Machine-learning estimates (not simulated directly)

Crystal; Space group; Method; Result
monoclinic RbTl(SeO4)2; C2/m; ML-r²SCAN with spin–orbit coupling; hole-band spin splitting 0.00 meV
triclinic ordered Zn0.5Hg0.5Ag2S2; P1; ML-r²SCAN+rVV10 and r²SCAN; hole effective mass including the polaron correction 1.03 m_e
CuPdCo2O6; Cmmm; ML-r²SCAN+U; volume-normalised absorption cross-section of a small spherical particle in water over 400–700 nm 11.7 μm²/μm³
tetragonal CdZnS2; P-4m2; ML-r2SCAN meta-GGA; IR intensity summed over all modes 1120 km/mol
Hf4SiC2As; P-6m2; ML-r2SCAN meta-GGA; magnetic moment per atom 0.000 μB per atom
orthorhombic Nb12Zn3Ge; Pmmm; ML-r2SCAN meta-GGA; DOS(EF) 1.20 per eV per atom
ZnGe2S; R3m; ML-r²SCAN+rVV10; estimated derivative of the smallest direct gap with respect to ln V -2.57 eV
orthorhombic Mg2BSn2; Immm; ML-r2SCAN meta-GGA; ε1 at 633 nm -3.6
monoclinic ZrO(SO4); C2/c; ML-r2SCAN meta-GGA; zone-center wavenumber νLO of the highest longitudinal mode 1277 cm^-1
monoclinic CuGaTeS; Cc; ML-r2SCAN meta-GGA; largest effective e31 of a substrate-clamped film 0.108 C/m2
monoclinic Mg2AgBO4; P21; ML-r²SCANh; estimated min. direct gap 3.28 eV
triclinic Ba8Pd2As; P-1; ML-r²SCAN+rVV10; density of states at the Fermi level 0.693 per eV per atom